Formula, Space group, System, Method, Remark, Result
TlY11Al12N24, Pm, -, ML-r²SCAN, -, rigidity modulus 77 GPa
intermetallic TaRh3Al2(111) surface, "P4/mmm, No. 123", -, an ML model of the study of adsorption in HSE06 (starting from r²SCAN's structures), -, HSE06-calculated hydrogen adsorption energy ΔE_H -0.97 eV
KSm2Zr2O5S2, "P-4m2, No. 115", -, ML-HSE, 4f levels left out, predicted band gap 0.04 eV
"cubic SrTe(100) on top of hexagonal WSe2(0001), lattice match 2", -, -, ML-r²SCAN+rVV10, this method failed a lab check, work of separation 0.30 J m-2
TiP3N6, "P2_12_12, No. 18", P-site vacancy (V_P), ML-r²SCAN with HSE06 band edges, further charges may be stable, E(+/0) - E_VBM 1.06 eV
MgZnTeSe, P3m1, "Se migration by the interstitial mechanism, path: the easiest", ML-HSE06 on a learned potential's paths, -, migration energy barrier 0.45 eV
intermetallic Zr2RhZn2, "C2/m, No. 12", -, ML-r²SCAN, -, predicted band gap 0.00 eV
KLiIBr6, "P1, No. 1", -, ML-HSE, -, predicted band gap 2.08 eV
Rh2HfIn, I4/mmm, (213) surface, ML-r²SCAN, -, surface energy σ 1.98 J m-2
amorphous Ti43La33Si19Ta5 oxide, -, -, ML-r²SCAN, a learned potential made the glass, predicted energy gap including band tails 3.37 eV
Ru2B3/InAs(001) interface, -, -, ML-r²SCAN with HSE06 band edges, this method failed a lab check, barrier height ΦBn -0.43 eV
trirutile ZnSb2O6(101) on orthorhombic Si2N2O(100), -, -, ML-r²SCAN+rVV10 with HSE06 band edges, -, band offset VBM(film) − VBM(substrate) -0.99 eV